Machine-learning estimates, not calculations

zinc blende gallium phosphide (F-43m), ruthenium interstitial migration, net charge 0 by estimated DFT-r2SCAN => migration barrier 0.93 eV
diamond-cubic germanium (Fd-3m), iodine interstitial migration, singly positive by estimated DFT-r2SCAN => migration barrier 1.61 eV
rutile tin dioxide (P42/mnm), antimony interstitial migration, singly negative by ML-predicted DFT-r2SCAN => migration barrier 0.93 eV
2H-tungsten diselenide, gallium–oxygen defect pair (Ga_Se–O_i) by ML-predicted DFT-HSE06 (remark: shallow levels aren't counted) => transition level above valence band (+1/0) 0.26 eV
monoclinic zirconia (P21/c), beryllium–nitrogen defect pair (Be_i–N_i) by ML-DFT-HSE06 => binding energy (positive if they attract) (between neutral defects) 4.19 eV
silicon-I, silver–nickel defect pair (Ag_Si–Ni_i) by ML-predicted DFT-HSE06 => binding energy (positive if they attract) (Ag_Si(0) + Ni_i(0) → Ag_Si–Ni_i(0)) 0.8 eV
InGaZnO4 (P2/m), Li on Ga's site next to Mg on Zn's site, an ordered alloy by ML-estimated DFT-HSE06 (remark: shallow levels aren't counted) => transition level above valence band (0/-1) 0.76 eV
monoclinic hafnium oxide, selenium–titanium defect pair (SeO–TiHf) by surrogate DFT-HSE06 => binding energy (positive if they attract) (Fermi level at the conduction band's bottom) 0.7 eV
sinoite (disilicon dinitride oxide), carbon–copper defect pair (C_Si–Cu_i) by ML-estimated DFT-HSE06 => binding energy (positive if they attract) (between neutral defects) 1.99 eV
wurtzite zinc oxide (P63mc), calcium–lithium defect pair (CaZn–LiZn) by ML-predicted DFT-HSE06 => binding energy (positive if they attract) (Ca_Zn(0) + Li_Zn(-1) → Ca_Zn–Li_Zn(-1)) 0.02 eV
argutite (germanium dioxide), hydrogen–nitrogen defect pair (H_i–N_i) by ML-predicted DFT-HSE06 (remark: shallow levels aren't counted) => transition level above valence band (+1/0) 1.51 eV
4H-silicon carbide (P63mc), boron–fluorine defect pair (B_C–F_i) by ML-estimated DFT-HSE06 => binding energy (positive if they attract) (Fermi level at the valence band's top) 2.4 eV
theta-Al2O3 (C2/m), Ag on Al's site next to As on O's site by ML-estimated DFT-HSE06 => binding energy (positive if they attract) (Ag_Al(-1) + As_O(+1) → Ag_Al–As_O(0)) 2.54 eV
ZB gallium arsenide, manganese–zirconium defect pair (MnGa–ZrGa) by surrogate DFT-HSE06 => binding energy (positive if they attract) (Mn_Ga(0) + Zr_Ga(+1) → Mn_Ga–Zr_Ga(+1)) 0.17 eV
zinc blende ZnTe (F-43m), ruthenium interstitial migration, doubly positive by ML-estimated DFT-HSE06 => migration barrier 1.21 eV
wurtzite aluminum nitride (P63mc), migration of the I_N–Vac_N pair, singly positive by surrogate DFT-r2SCAN => migration barrier 5.01 eV